PmScGeO<sub>5</sub> (P2<sub>1</sub>/c, monoclinic) was studied in ML-DFT (r2SCAN), where its V/N equals 13 Å^3/atom.
Sc2Ni3Ge (R-3m) was studied in ML-DFT (r2SCAN), where its real part of the relative permittivity at 633 nm equals -4.
Ti2IrO6 (C2/m) was studied in ML-DFT (r2SCAN), where its imaginary dielectric function ε<sub>2</sub> (interband only) at 2 eV equals 2.8.
Within ML-DFT (r2SCAN), Zn<sub>2</sub>GaPt<sub>15</sub> (P2<sub>1</sub>/m, monoclinic) is found to have a ħω_p (intraband, unscreened) of 4.7 eV.
Within ML-r²SCAN+rVV10, AgSbCl6 (C2/m) is found to have a V/N of 26 Å^3/atom.
Within ML-DFT (r2SCAN), RhSc<sub>3</sub>Al<sub>8</sub> (P3m1, trigonal) is found to have a product of resistivity and electron mean free path along the least favourable axis of 28 ×10⁻¹⁶ Ω m².
Within ML-DFT (r2SCAN), Nb<sub>4</sub>Ni (Fmmm, orthorhombic) is found to have a DOS at E<sub>F</sub> with SOC of 1.0 per eV per atom.
Within ML-DFT (r2SCAN), Sc<sub>8</sub>PdAg<sub>2</sub> (Cm, monoclinic) is found to have a density of states at the Fermi energy of 0.51 per eV per atom.